A fitted model's guesses (not first-principles results):

AlGaP (Al content 75%)/GaP, coherently strained to (001)-oriented In₀.₁₂₅Al₀.₈₇₅As by ML-HSE06 + spin-orbit coupling (remark: this method failed a lab check) → valence band offset E_v(Al₀.₇₅Ga₀.₂₅P) − E_v(GaP) -0.45 eV
NaSbO₃/AgSbO₃, coherently strained to (001)-oriented Sr₀.₅Ca₀.₅SnO₃ by an ML model of a dielectric-dependent hybrid + spin-orbit coupling (remark: this method failed a lab check) → valence band offset E_v(NaSbO₃) − E_v(AgSbO₃) -1.27 eV
non-crystalline Si₀.₈₅K₀.₁B₀.₀₅Ox by ML-r2SCAN+rVV10 (remark: a learned potential made the glass) → Young's modulus 54 GPa
Ba₄InCu₅Se₂O₆ (space group No. 129) by ML-r2SCAN+rVV10 → m_h* 1.06 m_e
ordered Mg₀.₂₅Cd₀.₇₅Te (space group No. 215), arsenic replacing tellurium (As_Te) by an ML model of the study of a defect (r2SCAN+rVV10, against HSE06's band edges) (remark: further charges may be stable) → formation energy of the defect with the Fermi level at mid-gap, under growth conditions that favour it 0.57 eV
Hf₆RhSb₂ (space group No. 139), Rh–Sb antisite pair, charge: 0 by ML-DFT (r2SCAN) → total energy change on exchanging the positions of two nearby atoms 1.74 eV
glassy Si–Ta–Y–O–N (29.6 at.% Si, 2.4 at.% Ta, 2 at.% Y, 61.3 at.% O and 4.6 at.% N) by ML-r2SCAN with HSE06's shift (remark: a learned potential made the glass; this method failed a lab check) → predicted optical band gap (Tauc) 5.29 eV
BL AcTe₂Se by ML-r2SCAN+rVV10 (remark: this method failed a lab check) → work of separation 0.361 J m-2
Ba6SnO8 (space group Fm-3m), (210) surface by ML-DFT (r2SCAN) → surface energy 0.60 J m-2
Ba7Y14Ti7VSi2N32 (space group P-1) by ML-HSE06+D3 → ΔH_f -1.61 eV atom⁻¹
amorphous Sb25S18Se57 by ML-r2SCAN+rVV10 (remark: a learned potential made the glass) → Young's modulus 17.5 GPa
As₂Se₅ (space group No. 14) by ML-DFT (r2SCAN) → rigidity modulus 4.56 GPa
P42/mnm TiO2(100) on Pm-3m KMgF3(100) by ML-r2SCAN+rVV10 with HSE06 band edges → valence band offset E_v(TiO₂) − E_v(KMgF₃) 2.29 eV
a-DyYO₃/Si₃Ge by ML-r2SCAN with hybrid band edges (remark: a learned potential made the glass; this method failed a lab check; 4f levels left out) → conduction band discontinuity (barrier for electrons) 1.80 eV
cubic HfN(100)/HfO₂(100) [Pca2₁] interface by ML-r2SCAN+rVV10 with HSE06 band edges (remark: this method failed a lab check) → E_c − E_F at the interface 1.25 eV
AgGaTe2 (space group I-42d), Ag vacancy by ML-r2SCAN+rVV10 with HSE06 band edges (remark: further charges may be stable) → transition level ε(0/-1) measured from the VBM 0.03 eV
Al₀.₉₃₇₅Ga₀.₀₆₂₅As₀.₅P₀.₅/AlGaP (Al content 12.5%), coherently strained to (001)-oriented GaAs by ML-HSE06 + spin-orbit coupling (remark: this method failed a lab check) → conduction band offset E_c(Al₀.₁₂₅Ga₀.₈₇₅P) − E_c(Al₀.₉₃₇₅Ga₀.₀₆₂₅As₀.₅P₀.₅) 0.10 eV
CaMg₅P₄ (space group No. 164), phosphorus vacancy defect (Vac_P), in the growth limit that most favours this defect by ML-r2SCAN with HSE06 band edges (remark: further charges may be stable) → defect formation enthalpy with the Fermi energy at midgap 0.87 eV
CsRbSrF₄ (space group No. 107), (110) slab, from the bulk band edges by ML-hybrid DFT (HSE06) → ionization potential 7.88 eV
SrAgVO₄ (space group No. 62) by ML-DFT (r2SCAN) (remark: without LO-TO splitting) → maximum zone-center phonon frequency (no LO-TO splitting) 878 1/cm
CaSn3F12 (space group P1) by ML-PBEsol+U (remark: without LO-TO splitting) → maximum zone-center phonon frequency (no LO-TO splitting) 598 1/cm
SiSe2 (space group I-4), neutral Se vacancy, Se-rich by ML-DFT (r2SCAN) → energy of formation 2.09 eV
Al₃₆CrSi₂₃ (space group No. 25) by ML-DFT (r2SCAN) → predicted energy gap 0.00 eV
cubic CsH(100) on top of TiO₂(110) [P4₂/mnm] by ML-r2SCAN+rVV10 with HSE06 band edges → valence band offset E_v(CsH) − E_v(TiO₂) 2.71 eV